Surrogate-model predictions for real and hypothetical materials (not first-principles results)

ML-r²SCAN run on tetragonal Y2ZrNbOs4 (P4/mmm, no. 123) finished: ρ(300 K) = 5.6 μΩ cm
ML-r²SCAN run on orthorhombic Ba6MgAl2 (Immm, no. 71) finished: enthalpy of formation = -0.07 eV/atom
ML-r²SCAN run on hexagonal NaAsO3NH3 (P63, no. 173), (10-10)-oriented surface finished: IP = 6.10 eV
ML-r2SCAN+U run on trigonal Rh2TeO6 (P-31m, no. 162) finished: conduction-band effective mass = 1.00 m₀
ML-r²SCAN run on amorphous Si53La40B7 oxynitride with 36% N (remark: a learned potential made the glass) finished: low-frequency dielectric constant = 14.8
ML-r2SCAN+rVV10 with HSE06 band edges run on CaS(100)/ZrSe2(0001) heterointerface finished: valence-band edge of the film above that of the substrate = 0.15 eV
ML-r²SCAN run on cubic Ti7CoFe16Si8 (Fm-3m, no. 225) finished: enthalpy of formation = -0.45 eV/atom
ML-r²SCAN run on monoclinic Na3Pr2(BO3)3 (P21/c, no. 14), (11-1)-oriented surface finished: surface energy per unit area = 0.82 J/m2
ML-r²SCAN run on olivine-type NaLuGeO4 finished: shear modulus = 52 GPa
ML-r²SCAN run on Ti2Ga deposited on AlGaSb2(001) finished: interface energy E_int = 0.73 J/m2
ML-r2SCAN+rVV10 run on triclinic Si10H11NO3S (P-1, no. 2) finished: shear modulus = 6.7 GPa
ML-r²SCAN run on monoclinic CuAl2O4 (C2/m, no. 12), neutral O vacancy (V_O), O-rich chemical potentials finished: defect formation energy = 4.05 eV